Machine-learning estimates, not calculations

[ML-HSE06] 4H-SiC, first-neighbour pair formed by Ti at a site normally held by Si and a single Bi atom replacing Si: binding energy (attraction positive) for Bi_Si(+1) + Ti_Si(0) → Bi_Si–Ti_Si(+1) = 0.08 eV